ML-r²SCAN+rVV10 predicts that an orthorhombic FeAl$_3$Si$_2$(001)/hexagonal MoSe$_2$(0001) stack (remark: this method failed a lab check) has an interfacial work of separation of 0.72 J m⁻².
ML-r²SCAN+rVV10 predicts that a bcc Mo(110)/tetragonal TiAlN$_2$(001) [rock salt (100)] stack (remark: this method failed a lab check) has an interfacial work of separation of 3.31 J m⁻².
ML-r²SCAN+rVV10 predicts that a tetragonal BaTiO$_3$(100)/orthorhombic Na$_2$PtO$_2$(001) stack (remark: this method failed a lab check) has an interfacial work of separation of 1.75 J m⁻².
ML-r²SCAN+rVV10 gives I4/mmm K2MgH4(001) on R-3m Ba3V2O8(01-12) (remark: this method failed a lab check) an interfacial work of separation of 0.43 J m⁻².
ML-r²SCAN+rVV10 gives a cubic RbF(100)/trigonal La$_2$O$_2$S(0001) stack, fit 2 (remark: this method failed a lab check) an interfacial work of separation of 0.41 J m⁻².
ML-r²SCAN+rVV10 gives a rhombohedral LaAlO$_3$(0001)/β-W(111) stack (remark: this method failed a lab check) an interfacial work of separation of 2.41 J m⁻².
ML-r²SCAN+rVV10 gives a fcc Pb(111)/MoSi2-type OsAl$_2$(101) stack, fit 2 (remark: this method failed a lab check) an interfacial work of separation of 1.78 J m⁻².
ML-r²SCAN+rVV10 gives a rock-salt TbTe(100)/antifluorite Rh$_2$P(110) stack, fit 3 (remark: this method failed a lab check) an interfacial work of separation of 2.19 J m⁻².